Surrogate-model predictions (not simulated directly).

crystal; space group; method; estimated band-gap energy [eV]
Ag6Pt2Ge; P-1, No. 2; ML-r2SCAN meta-GGA; 0.00
Al2TiTe5; P63/mmc, No. 194; ML-r2SCAN+rVV10; 0.00